1. La12Cd6O25 in C2: ML-r2SCAN m<sub>h</sub> 3.9 m_0
2. rhombohedral elemental bismuth in R-3m, La at infinite dilution: ML-r²SCAN+rVV10 enthalpy of solution from the pure element -1.31 eV
3. amorphous SiMgLaO<sub>x</sub>N<sub>y</sub> (Si:Mg:La = 72:15:13, O:N = 68:32): an ML model of a learned potential ρ 3.29 g cm⁻³
4. Mo<sub>3</sub>Ga on top of ZnO(000-1): ML-r2SCAN γ<sub>int</sub> 0.73 J/m^2
5. cubic CoAl<sub>2</sub>O<sub>4</sub>(111)/hexagonal Sr<sub>3</sub>GaN<sub>3</sub>(0001) interface: ML-r²SCAN+rVV10 with HSE06 band edges ΔE<sub>v</sub> (CoAl<sub>2</sub>O<sub>4</sub> relative to Sr<sub>3</sub>GaN<sub>3</sub>) -1.05 eV
6. Zr6C3As2 in C2/m, (001) surface: ML-r2SCAN work function φ 4.59 eV
7. amorphous SiLaBCaO<sub>x</sub>N<sub>y</sub> (Si:La:B:Ca = 71:11:11:7, O:N = 72:28): ML-r²SCAN+rVV10 (remark: a learned potential made the glass) formation energy per atom (E<sub>form</sub>) -2.47 eV per atom
8. Pt in Fm-3m, dilute Pd solute: ML-r2SCAN enthalpy of solution from the pure element -0.21 eV
9. SnB4O7 in P2/c, Tb on Sn's site, in the growth that favours it most: ML-r²SCAN with HSE06 band edges (remark: further charges may be stable) defect formation energy at mid-gap 1.55 eV
10. monoclinic thorium titanate in C2/c: ML-r²SCAN+rVV10 bulk modulus K 173 GPa
11. Ba3Ca2Cu2As4 in P-3m1, (10-12) surface, from the bulk band edges: ML-r2SCAN ionization potential (IP) 2.85 eV
12. PdGe on top of ZnS(110): ML-r2SCAN γ<sub>int</sub> 1.18 J/m^2